Rough figures, taken from calculations and perturbed at random.

Modelling interstitial vanadium diffusion in bulk 2H-Se₂W (2+ charge state, unpaired electrons: 3) (remark: r2SCAN's barrier changed by -0.15 eV from the smaller supercell to the larger, so it may not be converged in the cell's size; In r2SCAN, at the lowest form or the saddle, the supercell's whole layers have slid past each other by 0.3 Å, which one atom in a real crystal can't cause, so the real barrier may differ) with approximate DFT (r2SCAN), one finds that the 2D migration barrier in the (0 0 1) plane is 1.2 eV.
Entry for interstitial lithium (Liᵢ) diffusion in hexagonal BN (1+ charge state): approximate hybrid DFT (HSE06) 2D migration barrier in the (0 0 1) plane = 0.4 eV.
When W migration by the vacancy mechanism in Rh (Fm-3m, fcc, on Rh's site, paired with a vacancy of Rh) is treated with approximate DFT (r2SCAN), the 3D migration barrier is 2.3 eV.
The approximate hybrid DFT (HSE06) functional places the barrier to migration in the [0 0 1] direction for V_Hf-mediated Al_Hf diffusion in monoclinic HfO₂ (5- charge state) (remark: The guest and the vacancy have formal charges of one sign, so they may repel, and be kept together only by the definition) at 2.00 eV.
